PdSi₃P₂ (No. 1), selenium substitutional on phosphorus / ML-r2SCAN with HSE06 band edges (remark: further charges may be stable) / E(+1/0) - E_VBM 0.6 eV
intermetallic Ca₂IrSc₈(111) slab (No. 123) / ML-r2SCAN meta-GGA / work function 3.1 eV